Machine-learning estimates, not calculations

1. trigonal Rb2PtC2 (10-10) grown on layered perovskite Ca3Ti2O7 (110): ML-r2SCAN+rVV10 work of separation 0.7 J/m²
2. P42/mnm IrO2(100) on P4/mmm FeNi(100): ML-r2SCAN+rVV10 work of separation 4.3 J/m²
3. lead (111)/vanadium carbide (110) interface: ML-r2SCAN+rVV10 (remark: this method has passed no lab check, and failed one on pairs that react) work of separation 2 J/m²
4. body-centered cubic molybdenum (100) grown on body-centered cubic vanadium (100): ML-r2SCAN+rVV10 work of separation 5.2 J/m²
5. Fm-3m Rh(110) on I-42d SiO2(110): ML-r2SCAN+rVV10 (remark: this method failed a lab check: work of separation) work of separation 2 J/m²
6. I4/mmm MoSi2(110) on Pnma LaYO3(110): ML-r2SCAN+rVV10 (remark: this method failed a lab check: work of separation) work of separation 1.4 J/m²
7. NaCl-type neodymium nitride (100) grown on 3R-CuCrO2 (1-102): ML-r2SCAN+rVV10 work of separation 1.3 J/m²
8. Fm-3m Co2MnSi(110) on Pnma CaTiO3(010): ML-r2SCAN+rVV10 (remark: this method failed a lab check: work of separation) work of separation 1.4 J/m²